Surrogate-model predictions

rhombohedral RbLuSe2(0001)/cubic Cs2PtCl6(111) interface | ML-r²SCAN+rVV10 | work of separation (WoS): 0.4 J/m²
Fm-3m Ag(100) on Pnma Co2Si(101) | ML-r²SCAN+rVV10 | work of separation (WoS): 2.7 J/m²
Ta(100) on a BaGeF<sub>6</sub>(01-12) substrate | ML-r²SCAN+rVV10 (remark: this method failed a lab check: work of separation) | work of separation (WoS): 1.3 J/m²
Y<sub>3</sub>TaO<sub>7</sub>(010) on a K<sub>3</sub>OI(100) substrate | ML-r²SCAN+rVV10 | work of separation (WoS): 1.4 J/m²
AlB2-type YSi<sub>2</sub>(10-11) on a MgO(100) substrate | ML-r²SCAN+rVV10 (remark: this method failed a lab check: work of separation) | work of separation (WoS): 0.4 J/m²
V<sub>3</sub>S(110) on a Sc<sub>3</sub>InN(100) substrate | ML-r²SCAN+rVV10 | work of separation (WoS): 3.4 J/m²
Pb(001) on top of TiN(110) (rock salt type) | ML-r²SCAN+rVV10 (remark: this method has passed no lab check, and failed one on pairs that react) | interfacial cleavage energy: 1.3 J/m²
Cu(001) on top of Sr-terminated SrSnO<sub>3</sub>(010) (orthorhombic perovskite type) | ML-r²SCAN+rVV10 (remark: this method failed a lab check: a work of adhesion's change between two substrates) | interfacial cleavage energy: 1.1 J/m²
Ta<sub>2</sub>AlC(0001) on a MgB<sub>2</sub>(10-11) substrate | ML-r²SCAN+rVV10 | work of separation (WoS): 4.2 J/m²
R-3 La4Ti3O12(10-14) on Fm-3m AgCl(100) | ML-r²SCAN+rVV10 | work of separation (WoS): 0.8 J/m²
Co<sub>2</sub>FeGa(100) on a Nb<sub>2</sub>C(011) substrate | ML-r²SCAN+rVV10 | work of separation (WoS): 3.8 J/m²
HfC(100) on an Y<sub>2</sub>BiO<sub>2</sub>(103) substrate | ML-r²SCAN+rVV10 | work of separation (WoS): 1.4 J/m²